Machine-learning estimates, not calculations

Task: estimate the ML-HSE06 result for a fluorine–lanthanum defect pair (FP–LaGa) in gallium phosphide (GaP) (remark: shallow levels aren't counted).
Answer: transition level above valence band (+2/+1) 0.84 eV

Q: What does ML-HSE06 give for a pair made of substitutional zinc on the boron site and substitutional strontium on the boron site in zincblende boron arsenide?
A: The binding energy (positive if they attract) (Sr_B(+1) + Zn_B(-1) → Sr_B–Zn_B(0)) is 0.64 eV.

Task: estimate the ML-r2SCAN result for phosphorus interstitial migration in 3C-silicon carbide (-1 charge state).
Answer: migration barrier 1.59 eV

Q: What does ML-predicted HSE06 give for Si on Zn's site next to interstitial C in wurtzite ZnO [P63mc] (remark: shallow levels aren't counted)?
A: The transition level above valence band (+2/+1) is 2.46 eV.